ML-r²SCAN gives a Hf<sub>5</sub>Si<sub>3</sub> contact on Si(001), with Sr segregation an interface energy E<sub>int</sub> of 0.85 J m⁻². ML-r²SCAN predicts that a PdTe<sub>2</sub> contact on Ge(001) has an interface energy E<sub>int</sub> of 0.61 J m⁻². ML-r²SCAN predicts that AuZn on ZnO(0001) has an interface energy E<sub>int</sub> of 0.76 J m⁻². ML-r²SCAN predicts that Ho on InAs(001) has an interface energy E<sub>int</sub> of -3.24 J m⁻². ML-r²SCAN gives a NbZn<sub>3</sub> contact on InP(001) an interface energy E<sub>int</sub> of 0.66 J m⁻². ML-r²SCAN predicts that a VRh<sub>3</sub> contact on GaN(0001) has an interface energy E<sub>int</sub> of 1.53 J m⁻². ML-r²SCAN gives a RuAl contact on BAs(001) an interface energy E<sub>int</sub> of 1.16 J m⁻². ML-r²SCAN gives a TiAl<sub>3</sub> contact on GaP(110) an interface energy E<sub>int</sub> of 0.92 J m⁻². ML-r²SCAN predicts that an Y<sub>3</sub>Si<sub>5</sub> contact on GaN(000-1) has an interface energy E<sub>int</sub> of 0.26 J m⁻². ML-r²SCAN gives an Ir contact on ZnO(0001) an interface energy E<sub>int</sub> of 2.38 J m⁻². ML-r²SCAN predicts that a TaSi<sub>2</sub> contact on ZnS(001) has an interface energy E<sub>int</sub> of 1.51 J m⁻². ML-r²SCAN gives a CuGa<sub>2</sub> contact on AlN(10-10) an interface energy E<sub>int</sub> of 1.69 J m⁻². ML-r²SCAN gives a Ca<sub>2</sub>In contact on ZnO(000-1) an interface energy E<sub>int</sub> of -3.36 J m⁻². ML-r²SCAN predicts that an AuIn<sub>2</sub> contact on Si(001), with As segregation has an interface energy E<sub>int</sub> of 0.80 J m⁻². ML-r²SCAN gives a NiAs<sub>2</sub> contact on β-Ga<sub>2</sub>O<sub>3</sub>(100) an interface energy E<sub>int</sub> of 1.67 J m⁻². ML-r²SCAN gives an ErPt<sub>2</sub> contact on Si(111), with Zr segregation an interface energy E<sub>int</sub> of -0.31 J m⁻². ML-r²SCAN gives a NbB<sub>2</sub> contact on β-Ga<sub>2</sub>O<sub>3</sub>(100) an interface energy E<sub>int</sub> of 1.26 J m⁻². ML-r²SCAN predicts that Ru2P on AlGaAs2(110) has an interface energy E<sub>int</sub> of 0.87 J m⁻². ML-r²SCAN predicts that a VSb<sub>2</sub> contact on β-Ga<sub>2</sub>O<sub>3</sub>(-201) has an interface energy E<sub>int</sub> of 0.67 J m⁻². ML-r²SCAN predicts that a PdSn<sub>3</sub> contact on Si(001) has an interface energy E<sub>int</sub> of 0.69 J m⁻². ML-r²SCAN gives Ti2Ga3 on ZnS(001) an interface energy E<sub>int</sub> of 0.43 J m⁻². ML-r²SCAN gives a LaCu<sub>2</sub> contact on β-Ga<sub>2</sub>O<sub>3</sub>(001) an interface energy E<sub>int</sub> of -2.90 J m⁻². ML-r²SCAN gives a NbPd<sub>3</sub> contact on GaP(110) an interface energy E<sub>int</sub> of 0.63 J m⁻². ML-r²SCAN predicts that a Pd<sub>3</sub>P contact on InP(110) has an interface energy E<sub>int</sub> of 0.49 J m⁻². ML-r²SCAN gives an AuCu<sub>3</sub> contact on 3C-SiC(001) an interface energy E<sub>int</sub> of 1.51 J m⁻². ML-r²SCAN gives a VPt<sub>2</sub> contact on In<sub>2</sub>AsP(110) an interface energy E<sub>int</sub> of 0.70 J m⁻². ML-r²SCAN predicts that a Ti<sub>2</sub>In<sub>5</sub> contact on AlGaN<sub>2</sub>(10-10) has an interface energy E<sub>int</sub> of 0.88 J m⁻². ML-r²SCAN gives an AuPb<sub>2</sub> contact on 6H-SiC(000-1) an interface energy E<sub>int</sub> of 1.75 J m⁻². ML-r²SCAN gives C49-TiSi2 on β-Ga2O3(001) an interface energy E<sub>int</sub> of -0.74 J m⁻². ML-r²SCAN predicts that a ZrIr<sub>2</sub> contact on H-terminated diamond(110) has an interface energy E<sub>int</sub> of 1.30 J m⁻². ML-r²SCAN gives an AuCu<sub>3</sub> contact on 4H-SiC(000-1) an interface energy E<sub>int</sub> of 1.63 J m⁻². ML-r²SCAN gives a Ti<sub>5</sub>Ge<sub>3</sub> contact on InAlP<sub>2</sub>(110) an interface energy E<sub>int</sub> of 0.31 J m⁻².